Sn<sub>2</sub>SrCa<sub>2</sub>Li<sub>4</sub>N<sub>6</sub> (space group C2/m) was studied in ML-r²SCAN, where its vibrational free energy (100 K) equals 62.7 meV/atom. Within ML-r²SCAN, IrCo<sub>7</sub>Lu<sub>3</sub> (space group P3) is found to have a vibrational free energy (100 K) of 23.0 meV/atom.